Surrogate-model predictions

With ML-predicted HSE06, we obtain for B substituting for Al paired with Cl in place of one N atom in wurtzite AlN (P63mc) (remark: shallow levels aren't counted) a transition level for +1/0 relative to the VBM of 4.64 eV.
With ML-estimated HSE06, we obtain for the F_P-Te_P pair in 3C-GaP (remark: shallow levels aren't counted) a location of ε(+1/-1) above the valence band edge of 1.64 eV.
With ML-estimated HSE06, we obtain for the Mo_Ga-Na_i complex in β-Ga2O3 (remark: shallow levels aren't counted) a (+3/+2) level measured from the valence band maximum of 1.7 eV.
With surrogate HSE06, we obtain for a nearest-neighbor pair of a Zn atom occupying an Al site and Si on the O site in α-Al2O3 (remark: shallow levels aren't counted) a transition level above valence band (-2/-3) of 5.5 eV.
With ML-predicted HSE06, we obtain for the Mg_Si-Li_i pair in 4H-SiC (remark: shallow levels aren't counted) a transition level above valence band (+1/0) of 0.27 eV.
Calculations on a complex of an O atom occupying an In site and Te on the O site in InGaZnO4 (P2/m) (an ordered alloy) with ML-HSE06 (remark: shallow levels aren't counted) yield a ε(+1/0) above the valence band maximum of 1.98 eV.
With ML-predicted HSE06, we obtain for Cu on Ca's site next to interstitial Cr in fluorite CaF2 (remark: shallow levels aren't counted) a transition level for +1/0 relative to the VBM of 4.72 eV.
With estimated HSE06, we obtain for an extra, interstitial Cu atom beside O substituting for Hf in monoclinic HfO2 (remark: shallow levels aren't counted) a +3/+2 ionization level above the VBM of 0.77 eV.
With ML-predicted HSE06, we obtain for a C atom at an interstitial site paired with a Li interstitial in silicon (remark: shallow levels aren't counted) a transition level above valence band (+1/0) of 0.52 eV.
Calculations on a C_S substitution paired with a Cl atom at an interstitial site in molybdenite (MoS2) (P63/mmc) with ML-HSE06 (remark: shallow levels aren't counted) yield an energy of the +1/0 transition above the valence band top of 0.11 eV.
With ML-HSE06, we obtain for the F_O substitutional defect adjacent to the C_O substitutional defect in rutile SnO2 (remark: shallow levels aren't counted) a transition level above valence band (+5/+3) of 1.11 eV.
With ML-predicted HSE06, we obtain for one As atom in place of a host Mg atom paired with the P_Mg substitutional defect at nearest-neighbour distance in periclase (MgO) (remark: shallow levels aren't counted) a ε(+2/0) above the valence band maximum of 4.25 eV.
Calculations on a complex of Be at a Ga site and an Y_Ga substitution in hexagonal GaN with ML-predicted HSE06 (remark: shallow levels aren't counted) yield an energy of the 0/-1 transition above the valence band top of 0.57 eV.
Calculations on C on the O sublattice as a nearest neighbour of a single Zn atom replacing Hf in Hf0.5Zr0.5O2 in hafnia's polar orthorhombic form, with Hf and Zr in alternate (001) planes with ML-HSE06 (remark: shallow levels aren't counted) yield a ε(+4/+2) above the valence band maximum of 2.66 eV.
Calculations on interstitial manganese beside phosphorus on the zirconium site in monoclinic ZrO2 (P21/c) with surrogate HSE06 (remark: shallow levels aren't counted) yield a 0/-1 charge-state transition energy above the VBM of 4.1 eV.
Calculations on a complex of a vacant Si site and N at a site normally held by O at nearest-neighbour separation in low quartz (SiO2) with ML-HSE06 (remark: shallow levels aren't counted) yield a thermodynamic charge transition level (0/-1) from the valence band of 3.77 eV.
With estimated HSE06, we obtain for Y substituting for Si beside Sr substituting for Si in β-Si3N4 (remark: shallow levels aren't counted) a location of ε(+1/0) above the valence band edge of 0.55 eV.
Calculations on the Cl_i-Li_i complex in diamond-cubic Ge (Fd-3m) with surrogate HSE06 (remark: shallow levels aren't counted) yield a transition level above valence band (+1/0) of 0.59 eV.
Calculations on S at a site normally held by O and a single Ge atom replacing La on neighbouring sites in rhombohedral LaAlO3 (R-3c) with ML-estimated HSE06 (remark: shallow levels aren't counted) yield a ε(+5/+3) referenced to the valence band edge of 1.2 eV.
Calculations on the Be interstitial with substitutional Ge on the C site as its nearest neighbour in diamond with ML-estimated HSE06 (remark: shallow levels aren't counted) yield a E(+1/0) − E_VBM of 3.26 eV.
Calculations on I on the O sublattice in the first coordination shell of a vacancy on the Ti sublattice in anatase TiO2 with ML-estimated HSE06 (remark: shallow levels aren't counted) yield a ε(+1/-1) above the valence band maximum of 1.93 eV.
Calculations on Nb on the Si sublattice next to P on the Si sublattice in zinc-blende SiGe (an ordered alloy) with ML-HSE06 (remark: shallow levels aren't counted) yield a position of the +2/+1 level above the VBM of 0.17 eV.
With ML-HSE06, we obtain for the Na_Zn-Nb_Zn complex in zinc-blende ZnS (remark: shallow levels aren't counted) a transition level above valence band (0/-1) of 2.94 eV.
Calculations on the Ga_B-N_B pair in h-BN (P63/mmc) with surrogate HSE06 (remark: shallow levels aren't counted) yield a location of ε(+1/0) above the valence band edge of 2.01 eV.